# Values estimated by a neural network for known or invented materials

According to ML-r²SCAN, ScTa8Ga5SnC4 (Amm2) has an elastic constant (C13) of 110 GPa.
At the ML-r2SCAN+U level, strontium cobalt niobium oxide (Sr₃CoNb₂O₉) (P3̄m1, #164) shows an elastic constant (C13) of 102 GPa.
According to ML-r²SCAN, BaLaInGa₃Pd₂ (Amm2, #38) has an elastic constant (C13) of 47 GPa.
At the ML-r²SCAN level, Ti₅Ge₃O (P6₃/mcm, #193) shows an elastic constant (C13) of 78 GPa.
At the ML-r2SCAN+U level, FeNbO₂F₄ (P3m1, #156) shows an elastic constant (C13) of 32 GPa.
At the ML-r²SCAN level, LaY₃Ge₆Sb₂Pd₆S₂ (P1̄, #2) shows an elastic constant (C13) of 73 GPa.
At the ML-r²SCAN level, CuIn2BiO6 (R3) shows an elastic constant (C13) of 98 GPa.
According to ML-r²SCAN, La₃CO₂ (Immm, #71) has an elastic constant (C13) of 77 GPa.
According to ML-r²SCAN, Pa₂Ga₆Tc₃ intermetallic (P6̄2m, #189) has an elastic constant (C13) of 100 GPa.
According to ML-r2SCAN+U, Nd₂Ti(SO₄)₂(RuO₃)₂ (P1̄, #2) has an elastic constant (C13) of 75 GPa.
At the ML-r²SCAN level, PdCoCuZn₂ intermetallic (I4̄m2, #119) shows an elastic constant (C13) of 132 GPa.
At the ML-r²SCAN level, MgRhCu2 (I-4m2) shows an elastic constant (C13) of 122 GPa.
According to ML-r²SCAN, Cu₂Ga₇ intermetallic (P3̄1m, #162) has an elastic constant (C13) of 56 GPa.
According to ML-r²SCAN, Mg₂ZrCr₇In₇P₁₄Pd₃₅ (P4/mmm, #123) has an elastic constant (C13) of 117 GPa.
At the ML-r2SCAN+rVV10 level, platinum zinc telluride (Pt₃Zn₂Te) (I4/mmm, #139) shows an elastic constant (C13) of 84 GPa.
At the ML-r2SCAN+rVV10 level, GeHg₂Sb₂ (P3̄m1, #164) shows an elastic constant (C13) of 31 GPa.